Estimated by a model fitted to DFT

{"formula": "HfO2", "sg": "Pca21", "case": "K interstitial beside Te in place of one O atom", "xc": "ML-predicted HSE06", "neutral-state association energy [eV]": 0.62}
{"formula": "fluorite CaF2", "case": "beryllium on the calcium site next to an antimony atom occupying a calcium site", "xc": "estimated HSE06", "remark": "shallow levels aren't counted", "transition level below conduction band (+1/-1) [eV]": 3.1}
{"formula": "4H-SiC", "case": "Mg on Si's site next to S on Si's site", "xc": "ML-estimated HSE06", "binding energy (positive if they attract) (Mg_Si(-1) + S_Si(+2) → Mg_Si–S_Si(+1)) [eV]": 1.38}
{"formula": "ZB InP", "case": "B_In-O_P complex", "xc": "surrogate HSE06", "binding energy (positive if they attract) (B_In(0) + O_P(0) + e⁻ → B_In–O_P(-1)) [eV]": 0.42}
{"formula": "hafnon, HfSiO4", "case": "Mn on the Hf sublattice as a nearest neighbour of K substituting for Hf", "xc": "ML-predicted HSE06", "neutral binding energy [eV]": 1.33}
{"formula": "cubic BN", "case": "Ga occupying one B site paired with one O atom in place of a host N atom at nearest-neighbour distance", "xc": "ML-estimated HSE06", "binding energy for Ga_B(0) + O_N(0) → Ga_B–O_N(0) [eV]": 1.76}
{"formula": "cuprite Cu2O", "case": "V_O-F_i complex", "xc": "surrogate HSE06", "remark": "shallow levels aren't counted", "thermodynamic charge transition level (0/-1) from the valence band [eV]": 0.6}
{"formula": "romarchite (SnO)", "case": "one In atom in place of a host Sn atom and Si substituting for Sn on neighbouring sites", "xc": "ML-estimated HSE06", "remark": "shallow levels aren't counted", "transition level above valence band (0/-1) [eV]": 0.07}